Rough figures, taken from calculations and perturbed at random

* ZnO in P63mc, Al_Zn with a neighbouring V_Zn [-1], wurtzite: approximate r2SCAN kinetic barrier to long-range diffusion (within the (0 0 1) plane) 1.42 eV